None of the values below was calculated or measured; each is a machine-learned estimate of what the named method would yield. Some random noise has been added.

Our ML-estimated r2SCAN+rVV10 estimate of the interfacial work of separation for an overlayer of In(101) on VB(111) (CrB structure) with B at 1.33 monolayer coverage at the buried interface (remark: this method has passed no lab check, and failed one on pairs that react) is 1.12 J/m².
Evaluating the pair dissociation energy (energy needed to split the neutral pair into isolated neutral defects) for Au occupying one Si site and the Ba-on-Si substitution in adjacent positions in the silicon lattice with ML-estimated HSE06 gives 1.36 eV.
The value we adopt for the ML-estimated HSE06 pair binding strength (energy by which the neutral pair lies below its separate neutral constituents) of a defect pair in Ge (Fd-3m) with Ca at a site normally held by Ge next to substitutional Hf is about 1.92 eV.
The ML-estimated r2SCAN number for the interface segregation energy (lowest-energy interface site minus semiconductor bulk site) of one Na atom in an interstitial position at the interface between WSi2 and Si(001) (remark: an idealized interface) is -1.8 eV.
Our ML-estimated r2SCAN estimate of the relaxed adhesion energy (work per area to split the interface, minimized over which surface keeps the impurity) for CoAl(110) on B-ended ScB2(0001) (aluminium diboride structure) with F at 10.5 atoms per nm² trapped beneath the film (remark: not checked against measurements) is 0.2 J/m2.
At the ML-estimated HSE06 level, the complex binding energy (sum of the two neutral formation energies minus that of the neutral pair) for Mo substituting for Ce adjacent to a single Cl interstitial in CeO2 (Fm-3m) is 0.6 eV.
The table lists the ML-estimated r2SCAN segregation energy (energy change on moving the dopant from inside the semiconductor to its most stable interface site) for interstitial S at the interface of Si(110) with an overlayer of HfRu (remark: an idealized interface) as -3.5 eV.
Within ML-estimated r2SCAN, the dopant segregation energy for Bi on a host lattice site sitting between the Zr2Si (relaxed from COD 2310931) film and the Si(111) surface (remark: an idealized interface) comes to -0.7 eV.
[ML-estimated HSE06] The pairwise binding energy for Cl at an interstitial site in the first coordination shell of substitutional Sr on the La site in rhombohedral LaAlO3 (remark: all defects neutral) is 0.2 eV.
For B on a host lattice site with Pt on a host lattice site as its nearest neighbour in Ge, the pair binding strength (energy by which the neutral pair lies below its separate neutral constituents) at the ML-estimated HSE06 level of theory is -0.61 eV.
When an interstitial Nb atom at the junction of Hf5Ge3 and Ge(111) (remark: an idealized interface) is treated with ML-estimated r2SCAN, the segregation energy (energy change on moving the dopant from inside the semiconductor to its most stable interface site) is -3.5 eV.
